# ML estimates for known or invented materials (not first-principles results)

crystal & symmetry & case & functional & remark & result \\
\hline
amorphous In$_{16.5}$W$_{14.7}$O$_{68.8}$ & - & - & ML-r2SCAN & a learned potential made the glass & static dielectric constant 13.0 \\
Tm3Al5O12 & Pm & N on O's site, in the growth that favours it most & ML-r²SCAN with HSE06 band edges & further charges may be stable & ΔH$_f$ (E$_F$ = E$_{VBM}$ + E$_g$/2) 1.25 eV \\
Bi$_2$O$_2$Se (103) on a Mg$_2$NF (101) substrate & - & - & ML-r²SCAN+rVV10 with HSE06 band edges & - & valence-band offset (Bi$_2$O$_2$Se minus Mg$_2$NF) 0.11 eV \\
hexagonal K$_2$TiGe$_3$O$_9$ & P6$_3$/m & - & ML-r²SCAN+rVV10 & - & enthalpy of formation -2.29 eV/atom \\
amorphous Si$_{38.9}$Al$_{0.79}$O$_{22.92}$N$_{37.39}$ & - & - & ML-r²SCAN+rVV10 & a learned potential made the glass & formation energy E$_f$ -1.68 eV/atom \\
rhombohedral Sn$_3$CoBiO$_6$ & R-3c & - & ML-r²SCAN+U & without LO-TO splitting & highest phonon wavenumber at q = 0 (without LO–TO splitting) 621 1/cm \\
orthorhombic Hg$_3$(SO$_4$)S$_2$ & Cmc2$_1$ & - & ML-r²SCAN+rVV10 & - & hole eff. mass 1.67 m0 \\
β-Al$_{0.75}$In$_{0.5}$Ga$_{0.75}$O$_3$/β-AlGaO$_3$ interface on β-Ga$_2$O$_3$(010) & - & - & an ML model of a dielectric-dependent hybrid + spin-orbit coupling & this method failed a lab check & conduction-band offset (β-AlGaO$_3$ minus β-Al$_{0.75}$In$_{0.5}$Ga$_{0.75}$O$_3$) 1.14 eV \\
SiGe (6.25% Ge)/SiGe (84.375% Ge) interface on Si$_{0.75}$Ge$_{0.25}$(110) & - & - & ML-HSE06 + spin-orbit coupling & this method failed a lab check & conduction-band offset (Si$_{0.15625}$Ge$_{0.84375}$ minus Si$_{0.9375}$Ge$_{0.0625}$) 0.27 eV \\
InAlAs (43.75% In)/ZnCdSe (87.5% Zn) interface on GaSb(001) & - & - & ML-HSE06 + spin-orbit coupling & this method failed a lab check & conduction-band offset (Zn$_{0.875}$Cd$_{0.125}$Se minus In$_{0.4375}$Al$_{0.5625}$As) -0.08 eV \\
O13H2 & R-3m & neutral H vacancy, H-rich & ML-r2SCAN & - & defect formation energy 1.88 eV \\
monolayer ZrS2 on ZrSiS & - & - & ML-r²SCAN+rVV10 with HSE06 band edges & this method failed a lab check & φ$_{Bn}$ 0.28 eV \\